Learned estimates of DFT results for real and hypothetical materials.

[ML-r2SCAN+rVV10 and r2SCAN] SrHg2Zn2Se5 in I-4m2: strongest infrared line's intensity = 561 km/mol
[ML-DFT-r2SCAN] Yb3Mn5 in Cmcm: mean interband ε2 from 800 to 2500 nm = 39.7